Estimated by a model fitted to DFT

ML-estimated r2SCAN+rVV10 run on Fm-3m Co (111)/R-3m B13C2 (0001) interface finished: work of separation (WoS) = 4.1 J m⁻²
ML-estimated r2SCAN+rVV10 run on I-4 Ni3P(110) on Fd-3m LaNi2(111) finished: work of separation (WoS) = 2.6 J m⁻²
ML-estimated r2SCAN+rVV10 run on Cmcm NiB (010)/Fm-3m NdSe (100) interface finished: work of separation (WoS) = 2.1 J m⁻²
ML-estimated r2SCAN+rVV10 run on I222 Ag2BaSnS4 (010)/P4/nmm LaOF (101) interface finished: work of separation (WoS) = 0.5 J m⁻²
ML-estimated r2SCAN+rVV10 run on Pmc21 AlGaN2 (010) [wurtzite (10-10)]/I41/amd ThSiO4 (110) interface finished: work of separation (WoS) = 1.2 J m⁻²
ML-estimated r2SCAN+rVV10 run on Pd-terminated PdCoO2 (0001) with a Sb (0001) overlayer (remark: this method has passed no lab check, and failed one on pairs that react) finished: interfacial cleavage energy = 2.6 J m⁻²
ML-estimated r2SCAN+rVV10 run on P213 RuSi (100)/P4/nmm ThOTe (001) interface finished: work of separation (WoS) = 0.9 J m⁻²
ML-estimated r2SCAN+rVV10 run on I41/amd ThSiO4 (100)/Cmcm CaSO4 (001) interface finished: work of separation (WoS) = 0.7 J m⁻²
ML-estimated r2SCAN+rVV10 run on Fd-3m LiGa (110)/Pm-3m SrMg (100) interface finished: work of separation (WoS) = 1.3 J m⁻²
ML-estimated r2SCAN+rVV10 run on Pnma Ru4Si3(001) on Fm-3m NbN(100) finished: work of separation (WoS) = 2.7 J m⁻²
ML-estimated r2SCAN+rVV10 run on R3m NiS (11-20)/P4/mmm NbIr (110) interface finished: work of separation (WoS) = 3.3 J m⁻²
ML-estimated r2SCAN+rVV10 run on P6422 TaSi2(0001) on P63/mcm Hf5Al3N(0001) finished: work of separation (WoS) = 3.8 J m⁻²
ML-estimated r2SCAN+rVV10 run on Pm-3m NdHg (110)/Pnnm PtGe2 (010) interface finished: work of separation (WoS) = 2.1 J m⁻²
ML-estimated r2SCAN+rVV10 run on P4/mmm CoPt (101)/Fd-3m Si (100) interface (remark: this method failed a lab check: work of separation) finished: work of separation (WoS) = 3.3 J m⁻²
ML-estimated r2SCAN+rVV10 run on Pm-3m PrMg (110)/P-3m1 MgI2 (01-11) interface (remark: this method failed a lab check: work of separation) finished: work of separation (WoS) = 0.7 J m⁻²
ML-estimated r2SCAN+rVV10 run on Fm-3m La(111) on Cmcm CaAg(001) finished: work of separation (WoS) = 1.5 J m⁻²
ML-estimated r2SCAN+rVV10 run on Fm-3m Co (100)/P63/mmc V2AlC (10-10) interface finished: work of separation (WoS) = 2.7 J m⁻²
ML-estimated r2SCAN+rVV10 run on Pm-3n V3Ge (111)/P41212 Ti5Si4 (100) interface finished: work of separation (WoS) = 4.6 J m⁻²
ML-estimated r2SCAN+rVV10 run on P63/mmc MnAs (10-10)/I4/mmm Pt2Si (101) interface finished: work of separation (WoS) = 1.8 J m⁻²
ML-estimated r2SCAN+rVV10 run on F-43m AlSb(110) on Pnma GeS(001) finished: work of separation (WoS) = 0.4 J m⁻²
ML-estimated r2SCAN+rVV10 run on Fm-3m Cu (110)/I-42d AgGaTe2 (101) interface (remark: this method failed a lab check: work of separation) finished: work of separation (WoS) = 1.6 J m⁻²
ML-estimated r2SCAN+rVV10 run on P-421m BaSe3 (101)/Fm-3m PbS (111) interface finished: work of separation (WoS) = 0.5 J m⁻²
ML-estimated r2SCAN+rVV10 run on Fm-3m Th(111) on P42/nmc HfO2(001) (remark: this method failed a lab check: work of separation) finished: work of separation (WoS) = 1.7 J m⁻²
ML-estimated r2SCAN+rVV10 run on P63mc CdSe (10-10)/Fm-3m LiI (100) interface finished: work of separation (WoS) = 0.3 J m⁻²